ordered LaAl0.5Ga0.5(110) surface [I4/mcm, tetragonal] by ML-DFT-r2SCAN → work function 2.7 eV
amorphous Nb59Si41 oxide by ML-r2SCAN+rVV10 (remark: a learned potential made the glass) → formation energy -2.9 eV/atom
amorphous As24Sb16Se23Sn17Te20 by ML-DFT-HSE06 (remark: a learned potential made the glass) → estimated gap without tail states 1.4 eV
PdZn(10-10) surface [P63/mmc, hexagonal] by ML-DFT-r2SCAN → work function 4.4 eV